# Learned estimates of DFT results for possibly hypothetical materials

We ran ML-HSE06+SOC on the InₓGa₁₋ₓAs (x = 0.25)/AlAs₁₋ₓPₓ (x = 0.9375) interface, strained to GaAs (001) (remark: this method failed a lab check) and found that its conduction-band offset (AlAs₀.₀₆₂₅P₀.₉₃₇₅ minus In₀.₂₅Ga₀.₇₅As) is -0.06 eV.
We ran ML-HSE06+SOC on In0.5Al0.375Ga0.125As/GaSb on InP(001) (remark: this method failed a lab check) and found that its conduction-band offset (GaSb minus In₀.₅Al₀.₃₇₅Ga₀.₁₂₅As) is 0.53 eV.
We ran ML-HSE06+SOC on In0.5Al0.125Ga0.375Sb/In0.1875Al0.8125Sb on AlSb(001) (remark: this method failed a lab check) and found that its conduction-band offset (In₀.₁₈₇₅Al₀.₈₁₂₅Sb minus In₀.₅Al₀.₁₂₅Ga₀.₃₇₅Sb) is 0.57 eV.
When the Al₀.₀₆₂₅Ga₀.₉₃₇₅As₀.₄₃₇₅Sb₀.₅₆₂₅/Ga₀.₆₂₅Al₀.₃₇₅As₀.₅₆₂₅Sb₀.₄₃₇₅ interface, strained to InP (001) is calculated with ML-HSE06+SOC (remark: this method failed a lab check), the conduction-band offset (Ga₀.₆₂₅Al₀.₃₇₅As₀.₅₆₂₅Sb₀.₄₃₇₅ minus Al₀.₀₆₂₅Ga₀.₉₃₇₅As₀.₄₃₇₅Sb₀.₅₆₂₅) is 0.21 eV.
We ran ML-HSE06+SOC on the In₀.₅Al₀.₁₂₅Ga₀.₃₇₅As/GaAs₁₋ₓSbₓ (x = 0.125) interface, strained to GaAs (001) (remark: this method failed a lab check) and found that its conduction-band offset (GaAs₀.₈₇₅Sb₀.₁₂₅ minus In₀.₅Al₀.₁₂₅Ga₀.₃₇₅As) is 0.21 eV.
We ran ML-HSE06+SOC on the Ge/InₓGa₁₋ₓAs (x = 0.25) interface, strained to Ge (001) (remark: this method failed a lab check) and found that its conduction-band offset (In₀.₂₅Ga₀.₇₅As minus Ge) is -0.23 eV.
When the InAs/In₀.₃₁₂₅Al₀.₁₈₇₅Ga₀.₅As₀.₇₅Sb₀.₂₅ interface, strained to InP (001) is calculated with ML-HSE06+SOC (remark: this method failed a lab check), the conduction-band offset (In₀.₃₁₂₅Al₀.₁₈₇₅Ga₀.₅As₀.₇₅Sb₀.₂₅ minus InAs) is 0.53 eV.
When the AlAs₁₋ₓPₓ (x = 0.25)/AlAs interface, strained to InP (001) is calculated with ML-HSE06+SOC (remark: this method failed a lab check), the conduction-band offset (AlAs minus AlAs₀.₇₅P₀.₂₅) is 0.14 eV.